Wherever a method is named below, the value is a machine-learned estimate of what it would give, not a calculation or measurement. Some random noise has been added.

For Al(111) bonded to ε-TaN-structured TaN(112̄0) with hydrogen at a dose of 3.1e14 cm^-2 in between (remark: this method has passed no lab check, and failed one on pairs that react), ML-r2SCAN+rVV10 gives the work of separation as 1.5 J/m².
Turning to N on Ge's site next to interstitial Fe in zinc-blende SiGe (F-43m, an ordered alloy), the ML-hybrid DFT (HSE06) complex binding energy (neutral pair from neutral constituents, positive means attraction) amounts to 2.32 eV.
ML-DFT (r2SCAN) puts the relaxed film-substrate work of separation for the interface between Ag(001) and Sr-terminated SrHfO₃(010) containing 7.5 atoms/nm² of silicon (remark: not checked against measurements) at 1.1 J/m².
The ML-hybrid DFT (HSE06) interstitial binding energy (relative to the existing neutral cluster and a distant neutral interstitial, positive if bound) for an extra manganese atom between lattice sites bound to a vacancy with three Si on neighbouring lattice sites in diamond-cubic germanium is 4.4 eV.
ML-hybrid DFT (HSE06) puts the association energy for neutral defects (energy released on pairing) for a P-for-O substitution adjacent to a Li interstitial in cubic scandium sesquioxide at 2.8 eV.
In this work, the film-substrate work of separation (including relaxation, with the impurity remaining on the surface where it is more stable) for TiAl(101) deposited over 5.9e14 atoms/cm² of sulfur on TaN-terminated Ta₂N(112̄1) (remark: not checked against measurements) at the ML-DFT (r2SCAN) level is about 1.3 J/m².
Note on WO₂(100) covered first with 3/4 ML of zirconium and then with CuAu(101) (remark: not checked against measurements): relaxed work of separation with ML-DFT (r2SCAN) is 3.1 J/m².
Entry for Co on Zr's site next to Cu on Zr's site in HfZrO4 (Pc, an ordered alloy): ML-hybrid DFT (HSE06) binding energy (positive if they attract) (between neutral defects) = 0.18 eV.
We consider Os(0001) deposited over silicon at 12.0 atoms per nm² on ReB₂(112̄0) (remark: this method has passed no lab check, and failed one on pairs that react), for which the ML-r2SCAN+rVV10 relaxed separation work is 4.1 J/m².
The ML-hybrid DFT (HSE06) capture energy (drop in energy on adding one neutral interstitial to the neutral cluster) for an interstitial sulfur atom bound to a vacancy with two Be on neighbouring lattice sites in diamond cubic Si is 6.12 eV.
ML-r2SCAN+rVV10 predicts the work of separation for Ga(010) in contact with WSi-terminated W₅Si₃(110) across an interface containing 1 ML of sulfur (remark: this method has passed no lab check, and failed one on pairs that react) to be 1.4 J/m².
